# Learned estimates of DFT results for real and hypothetical materials

ML-r2SCAN+rVV10 shifted to the HSE06 gap gives Cs<sub>3</sub>TlSe<sub>3</sub> (space group C2/m) a long-wavelength birefringence of 0.135.

ML-r2SCAN+rVV10 shifted to the HSE06 gap predicts that C<sub>6</sub>H<sub>8</sub>Cl<sub>4</sub>N<sub>4</sub>Pd (space group P2<sub>1</sub>/c) has a long-wavelength birefringence of 0.236.

ML-r2SCAN shifted to the HSE06 gap gives Rb3AgGa4 (space group Pmmn) a long-wavelength birefringence of 0.87.

ML-r2SCAN shifted to the HSE06 gap gives AlCr<sub>7</sub>O<sub>12</sub> (space group C2/m) a long-wavelength birefringence of 0.044.

ML-r2SCAN shifted to the HSE06 gap gives K2AsOF5 (space group I4mm) a long-wavelength birefringence of 0.034.

ML-r2SCAN shifted to the HSE06 gap gives Na<sub>2</sub>HfSe<sub>2</sub>Te (space group C2/m) a long-wavelength birefringence of 0.261.

ML-r2SCAN+rVV10 shifted to the HSE06 gap gives RhSbS<sub>4</sub> (space group C2/m) a long-wavelength birefringence of 0.39.

ML-r2SCAN shifted to the HSE06 gap predicts that PrGaAc2O6 (space group C2/c) has a long-wavelength birefringence of 0.029.